ML estimates for possibly hypothetical materials (not calculations)

[ML-r2SCAN with HSE06's shift] non-crystalline Ge0.3Si0.16Te0.16S0.38 (remark: a learned potential made the glass; this method failed a lab check): predicted Tauc gap = 1.1 eV
[ML-r2SCAN with HSE06's shift] non-crystalline Hf0.38Ti0.37Al0.25O1.88 (remark: a learned potential made the glass; this method failed a lab check): predicted Tauc gap = 4.3 eV
[ML-r2SCAN with HSE06's shift] non-crystalline La0.56Ti0.27In0.17O1.64 (remark: a learned potential made the glass; this method failed a lab check): predicted Tauc gap = 4.6 eV
[ML-r2SCAN with HSE06's shift] non-crystalline silicon lanthanum aluminum oxynitride (La/(Si+La+Al) = 0.13, Al/(Si+La+Al) = 0.06, N/(N+O) = 0.48) (remark: a learned potential made the glass; this method failed a lab check): predicted Tauc gap = 4.9 eV
[ML-r2SCAN with HSE06's shift] non-crystalline Al0.42Ca0.39Ba0.19O1.21 (remark: a learned potential made the glass; this method failed a lab check): predicted Tauc gap = 5.0 eV
[ML-r2SCAN with HSE06's shift] amorphous Co39B32Al29 oxynitride with 26% N (remark: a learned potential made the glass; this method failed a lab check): predicted Tauc gap = 3.9 eV
[ML-r2SCAN with HSE06's shift] non-crystalline As0.33Te0.17Se0.5 (remark: a learned potential made the glass; this method failed a lab check): predicted Tauc gap = 1.2 eV
[ML-r2SCAN with HSE06's shift] amorphous Si51B49 oxynitride with 15% N (remark: a learned potential made the glass; this method failed a lab check): predicted Tauc gap = 5.9 eV
[ML-r2SCAN with HSE06's shift] amorphous Co61Mg39 oxide (remark: a learned potential made the glass; this method failed a lab check): predicted Tauc gap = 3.7 eV
[ML-r2SCAN with HSE06's shift] amorphous Hf44Mg35Ti21 oxide (remark: a learned potential made the glass; this method failed a lab check): predicted Tauc gap = 4.4 eV
[ML-r2SCAN with HSE06's shift] non-crystalline W0.53Ti0.31Si0.16O2.53 (remark: a learned potential made the glass; this method failed a lab check): predicted Tauc gap = 4.1 eV
[ML-r2SCAN with HSE06's shift] non-crystalline Ta0.45Hf0.31Al0.14Te0.1O2.16 (remark: a learned potential made the glass; this method failed a lab check): predicted Tauc gap = 4.6 eV
[ML-r2SCAN with HSE06's shift] non-crystalline Si0.83Sr0.17O1.83 (remark: a learned potential made the glass; this method failed a lab check): predicted Tauc gap = 6.7 eV
[ML-r2SCAN with HSE06's shift] non-crystalline Hf0.76Te0.13Ti0.11Ox (remark: a learned potential made the glass; this method failed a lab check): predicted Tauc gap = 4.1 eV
[ML-r2SCAN with HSE06's shift] non-crystalline Si0.53Hf0.3Mg0.17O1.83 (remark: a learned potential made the glass; this method failed a lab check): predicted Tauc gap = 6.2 eV
[ML-r2SCAN with HSE06's shift] amorphous Si89N11 oxide (remark: a learned potential made the glass; this method failed a lab check): predicted Tauc gap = 7.0 eV
[ML-r2SCAN with HSE06's shift] non-crystalline Ge0.04Sb0.32P0.09Te0.55 (remark: a learned potential made the glass; this method failed a lab check): predicted Tauc gap = 0.6 eV
[ML-r2SCAN with HSE06's shift] non-crystalline La0.77Al0.18Zr0.05O1.53 (remark: a learned potential made the glass; this method failed a lab check): predicted Tauc gap = 5.1 eV
[ML-r2SCAN with HSE06's shift] non-crystalline Si0.7Ge0.17Mg0.13O1.87 (remark: a learned potential made the glass; this method failed a lab check): predicted Tauc gap = 5.7 eV
[ML-r2SCAN with HSE06's shift] amorphous Mg14Ti56Se30 (remark: a learned potential made the glass; this method failed a lab check): predicted Tauc gap = 2.7 eV
[ML-r2SCAN with HSE06's shift] non-crystalline Si0.59Ti0.41O2 (remark: a learned potential made the glass; this method failed a lab check): predicted Tauc gap = 4.7 eV
[ML-r2SCAN with HSE06's shift] amorphous Al82Ti9B9 oxynitride with 74% N (remark: a learned potential made the glass; this method failed a lab check): predicted Tauc gap = 3.4 eV
[ML-r2SCAN with HSE06's shift] non-crystalline Zr0.85Pb0.12Ba0.03O1.85 (remark: a learned potential made the glass; this method failed a lab check): predicted Tauc gap = 4.4 eV
[ML-r2SCAN with HSE06's shift] non-crystalline Al0.59B0.38Ta0.03O1.53 (remark: a learned potential made the glass; this method failed a lab check): predicted Tauc gap = 5.9 eV
[ML-r2SCAN with HSE06's shift] non-crystalline Hf0.72Al0.24Ti0.04O1.88 (remark: a learned potential made the glass; this method failed a lab check): predicted Tauc gap = 4.6 eV
[ML-r2SCAN with HSE06's shift] non-crystalline Ge0.27As0.08Sb0.21Se0.44 (remark: a learned potential made the glass; this method failed a lab check): predicted Tauc gap = 0.8 eV
[ML-r2SCAN with HSE06's shift] non-crystalline P0.31Ta0.28Si0.27Zr0.14O2.29 (remark: a learned potential made the glass; this method failed a lab check): predicted Tauc gap = 5.1 eV
[ML-r2SCAN with HSE06's shift] non-crystalline calcium barium oxynitride (Ba/(Ca+Ba) = 0.38, N/(N+O) = 0.12) (remark: a learned potential made the glass; this method failed a lab check): predicted Tauc gap = 2.8 eV
[ML-r2SCAN with HSE06's shift] non-crystalline Nb0.87La0.13O2.37 (remark: a learned potential made the glass; this method failed a lab check): predicted Tauc gap = 4.2 eV
[ML-r2SCAN with HSE06's shift] non-crystalline W0.6Ta0.4O2.8 (remark: a learned potential made the glass; this method failed a lab check): predicted Tauc gap = 4.1 eV
[ML-r2SCAN with HSE06's shift] non-crystalline Ca0.8As0.07Se0.13 (remark: a learned potential made the glass; this method failed a lab check): predicted Tauc gap = 2.3 eV
[ML-r2SCAN with HSE06's shift] amorphous Al47Si37Hf16 oxide (remark: a learned potential made the glass; this method failed a lab check): predicted Tauc gap = 6.1 eV